Machine-learning estimates, not calculations

monoclinic HfO2 (space group P21/c), B on Hf's site next to Zr on Hf's site | ML-estimated HSE06 hybrid DFT | binding energy (positive if they attract) (B_Hf(-3) + Zr_Hf(0) → B_Hf–Zr_Hf(-3)): 0.13 eV